Estimated by a model fitted to DFT

Q: What does ML-predicted r²SCAN+rVV10 give for β-BaO2H2(001)/chalcopyrite-type CuPN2(100)?
A: The work of interfacial separation is 1.24 J/m².

Q: What does ML-predicted r²SCAN+rVV10 give for tetragonal TiH2(101)/cubic ScPd3(100)?
A: The work of interfacial separation is 3.01 J/m².

Q: What does ML-predicted r²SCAN+rVV10 give for cubic YIr2(111)/hexagonal Ta2AlC(0001)?
A: The work of interfacial separation is 4.63 J/m².

Q: What does ML-predicted r²SCAN+rVV10 give for hexagonal WC(11-20)/orthorhombic CrB(010)?
A: The work of interfacial separation is 5.86 J/m².

Q: What does ML-predicted r²SCAN+rVV10 give for Re(0001) on top of Nb-terminated NbB2(0001) (remark: this method has passed no lab check, and failed one on pairs that react)?
A: The work of separation (WoS) is 5.62 J/m².

Q: What does ML-predicted r²SCAN+rVV10 give for B20 PdGa(110)/rhombohedral NiS(11-20)?
A: The work of interfacial separation is 1.47 J/m².

Task: estimate the ML-predicted r²SCAN+rVV10 result for F-43m YNiSb(110) on Cc Cu2GeSe3(010).
Answer: work of interfacial separation 1.7 J/m²

Task: estimate the ML-predicted r²SCAN+rVV10 result for trigonal PtSe2(0001)/CrB-type TaB(010).
Answer: work of interfacial separation 2.47 J/m²

Task: estimate the ML-predicted r²SCAN+rVV10 result for tetragonal Zr3Te(110)/orthorhombic Cr3C2(001).
Answer: work of interfacial separation 4.28 J/m²

Task: estimate the ML-predicted r²SCAN+rVV10 result for Mo(110) on top of TiSi(210) (remark: this method has passed no lab check, and failed one on pairs that react).
Answer: work of separation (WoS) 4.12 J/m²

Task: estimate the ML-predicted r²SCAN+rVV10 result for cubic MgPd(100)/hexagonal Sr(0001).
Answer: work of interfacial separation 2.35 J/m²

Task: estimate the ML-predicted r²SCAN+rVV10 result for rock-salt ThP(100)/cubic GaAs(100) (remark: this method failed a lab check: work of separation).
Answer: work of interfacial separation 1.62 J/m²

Task: estimate the ML-predicted r²SCAN+rVV10 result for P-3m1 Pr2O2S(0001) on P-31m CaSb2O6(10-11).
Answer: work of interfacial separation 1.62 J/m²

Task: estimate the ML-predicted r²SCAN+rVV10 result for β′-TaRu(101)/C49 ZrSi2(001).
Answer: work of interfacial separation 3.99 J/m²

Q: What does ML-predicted r²SCAN+rVV10 give for WC-type ZrTe(11-20)/orthorhombic ZrPtGe(100)?
A: The work of interfacial separation is 2.16 J/m².

Q: What does ML-predicted r²SCAN+rVV10 give for CaCu5-type ThIr5(10-10)/chalcopyrite-type CuPN2(100) (remark: this method failed a lab check: work of separation)?
A: The work of interfacial separation is 3.65 J/m².

Task: estimate the ML-predicted r²SCAN+rVV10 result for cubic PtSn2(110)/pyrochlore La2Zr2O7(110) (remark: this method failed a lab check: work of separation).
Answer: work of interfacial separation 0.56 J/m²

Q: What does ML-predicted r²SCAN+rVV10 give for W(110) on top of Nb2C(01−11) (remark: this method has passed no lab check, and failed one on pairs that react)?
A: The work of separation (WoS) is 4.79 J/m².

Q: What does ML-predicted r²SCAN+rVV10 give for rhombohedral LaAlO3(10-14)/rhombohedral BiAlO3(11-20)?
A: The work of interfacial separation is 3.51 J/m².

Task: estimate the ML-predicted r²SCAN+rVV10 result for orthorhombic LaFeO3(110)/orthorhombic LaGaO3(110).
Answer: work of interfacial separation 3.25 J/m²

Task: estimate the ML-predicted r²SCAN+rVV10 result for cubic ScAs(100)/tetragonal Pd4Se(001).
Answer: work of interfacial separation 2.47 J/m²

Q: What does ML-predicted r²SCAN+rVV10 give for hexagonal NbB2(10-11)/tetragonal Ta2Si(211)?
A: The work of interfacial separation is 3.85 J/m².

Q: What does ML-predicted r²SCAN+rVV10 give for Pm-3m TiIr3(100) on R-3m Ba3V2O8(01-12) (remark: this method failed a lab check: work of separation)?
A: The work of interfacial separation is 1.21 J/m².

Q: What does ML-predicted r²SCAN+rVV10 give for oP10-CrB4(001)/orthorhombic GdAlO3(110) (remark: this method failed a lab check: work of separation)?
A: The work of interfacial separation is 2.1 J/m².

Task: estimate the ML-predicted r²SCAN+rVV10 result for hexagonal Ti2GaC(0001)/hexagonal Sc5Si3(0001).
Answer: work of interfacial separation 3.69 J/m²

Q: What does ML-predicted r²SCAN+rVV10 give for P4/mbm Mo3B2(110) on P63/mmc Co(10-10)?
A: The work of interfacial separation is 5.28 J/m².

Task: estimate the ML-predicted r²SCAN+rVV10 result for trigonal PtSe2(0001)/cubic LaZn(100).
Answer: work of interfacial separation 1.97 J/m²

Task: estimate the ML-predicted r²SCAN+rVV10 result for bcc Na(111)/trigonal Ni2In3(10-10).
Answer: work of interfacial separation 1.38 J/m²

Q: What does ML-predicted r²SCAN+rVV10 give for bcc Cs(100)/tetragonal CuAu(101)?
A: The work of interfacial separation is 0.87 J/m².

Task: estimate the ML-predicted r²SCAN+rVV10 result for fluorite-type PtIn2(110)/tetragonal Dy2O2Te(102) (remark: this method failed a lab check: work of separation).
Answer: work of interfacial separation 0.83 J/m²

Task: estimate the ML-predicted r²SCAN+rVV10 result for orthorhombic HfSi(001)/orthorhombic Sr2SnS4(010) (remark: this method failed a lab check: work of separation).
Answer: work of interfacial separation 1.05 J/m²

Q: What does ML-predicted r²SCAN+rVV10 give for tetragonal Nb4N5(100)/orthorhombic Ba2ZnAs2(010) (remark: this method failed a lab check: work of separation)?
A: The work of interfacial separation is 0.99 J/m².